Formula, Symmetry, System, Functional, Remark, Result
RuAl(110)/β-YF3-type YF₃(111), -, -, ML-r²SCAN+rVV10 with HSE06 band edges, -, Ec − EF at the interface 3.97 eV
(001)-oriented triclinic LiAlSnSiN₄ surface, P1, -, ML-r2SCAN, -, surface energy γ 2.06 J/m^2
Cd(0001)/C40-type TaSi₂(112̄1), -, -, ML-r²SCAN+rVV10, this method failed a lab check, ideal work of separation 1.61 J/m^2
orthorhombic CsYSiS₄, P2₁2₁2₁, -, ML-r²SCAN and r²SCAN+rVV10, -, ion-clamped dielectric constant 4.24
NaIO4, I41/a, -, ML-r2SCAN, -, ion-clamped dielectric constant 2.93
tetragonal ZnAl₂SiAs₄, I4̄, -, an ML model of an optimally tuned hybrid with spin-orbit coupling, -, estimated Eg 2.02 eV
tetragonal Sc₈RhTi₃₁N₄₀, P4/m, "v(N)⁰ defect, N-rich", ML-r2SCAN, -, defect formation enthalpy ΔHf 0.47 eV
monoclinic Pd(PO₃)₂, P2₁/c, Liᵢ defect, ML-r²SCAN+rVV10 with HSE06 band edges, further charges may be stable, (+1/0) level relative to the valence band maximum 2.59 eV